{"compound": "cubic NiLa", "space_group": "Pm-3m", "method": "ML-r2SCAN", "phonon-limited resistivity at 300 K [μΩ cm]": 30.3}
{"compound": "DyV6Mg6", "space_group": "P6/mmm", "method": "ML-r2SCAN", "plasma frequency [eV]": 2.12}
{"compound": "orthorhombic Ca2In2PdPb2", "space_group": "Cmcm", "method": "ML-PBEsol + SOC", "phonon-limited resistivity at 300 K [μΩ cm]": 40.0}
{"compound": "triclinic Al4Zn3Ga2Te10Se2", "space_group": "P1", "system": "T/K = 300", "method": "ML-r2SCAN+rVV10", "isotopically pure lattice thermal conductivity [W/(m K)]": 5.3}
{"compound": "tetragonal Rb4AlCr2F15", "space_group": "I4/mmm", "method": "ML-r2SCAN", "hole mass [m_e]": 19.8}
{"compound": "amorphous Sb25As9Si8Te58", "method": "ML-r2SCAN+D3", "remark": "a learned potential made the glass", "formation energy [eV/atom]": 0.02}
{"compound": "CuPd(110) in contact with Sn-terminated SrSnO3(010)", "method": "ML-r2SCAN+rVV10 with HSE06 band edges", "electron barrier [eV]": 1.27}
{"compound": "ZrO2 covered by In3Hf", "method": "ML-r2SCAN", "remark": "a learned potential made the glass; this method failed a lab check", "effective work function [eV]": 3.92}